Surrogate-model predictions

crystal & space group & case & functional & remark & result \\
\hline
diamond cubic Si & Fd-3m & Cu_i interstitial beside an extra, interstitial Cu atom & ML-estimated HSE06 & shallow levels aren't counted & CBM-referenced depth of ε(+2/+1) 0.59 eV \\
monoclinic HfO2 & - & Nb on Hf's site next to Zr on Hf's site & surrogate HSE06 & shallow levels aren't counted & transition level below conduction band (+1/0) 1.94 eV \\
theta-Al2O3 & - & substitutional Fe on the Al sublattice paired with substitutional La on the Al sublattice & ML-estimated HSE06 & shallow levels aren't counted & CBM-referenced depth of ε(0/-1) 2.62 eV \\
wurtzite AlN & P63mc & interstitial Mn paired with a N_i interstitial & ML-HSE06 & - & complex binding energy, Mn_i(+2) + N_i(+1) → Mn_i–N_i(+3) 0.45 eV \\